All values below are estimates from a machine-learned model of what the named method would give, not calculations or measurements. Some random noise has been added.

Based on ML-estimated r2SCAN, the dopant segregation energy (positive if the dopant prefers the semiconductor interior to every interface site) for Bi on the Si sublattice where V5Si3 meets SiGe (100) (remark: an idealized interface) is estimated at -0.8 eV.
In this work, the segregation energy for a single Cl interstitial at the interface of Si (100) with an overlayer of CaBi2 (remark: an idealized interface) at the ML-estimated r2SCAN level is -5.5 eV.
Estimated association energy (energy released on pairing) for neutral defects for a vacancy of Ti next to interstitial O in tetragonal SrTiO3 (I4/mcm) (ML-estimated HSE06): 1.65 eV.
For Si on the Ge sublattice at the boundary between Ge (100) and a film of Sc3Si5 (AlB2 type with ordered vacancies) (remark: an idealized interface), the segregation energy (final minus initial energy as the dopant leaves the semiconductor interior for the best interface site) expected from ML-estimated r2SCAN is -0.20 eV.
Estimated association energy (> 0 is attractive) for neutral pair from neutral constituents for Au on Si's site next to Cu on Si's site in zinc-blende SiGe (F-43m, an ordered alloy) (ML-estimated HSE06): 0.53 eV.
According to ML-estimated r2SCAN, the segregation energy per atom (most stable interface position minus a position inside the semiconductor) for an extra Fe atom between lattice sites at the boundary between SiGe (110) and a film of Pb (remark: an idealized interface) equals -1.04 eV.
For the Si_C-Co_i associate in carbon (Fd-3m, No. 227), the ML-estimated HSE06 complex binding energy (positive = bound) for neutral defects is 1.39 eV.
For the B_i defect at the interface of Si (111) with an overlayer of Sc5Si3 (remark: an idealized interface), we find the ML-estimated r2SCAN segregation energy (dopant energy at the best interface site minus that inside the semiconductor) to be about -3.05 eV.
The short answer is that the ML-estimated HSE06 binding energy (positive = bound) for neutral pair from neutral constituents for the complex formed by the Au interstitial and As at the Al position in rhombohedral perovskite LAO is 3.5 eV.
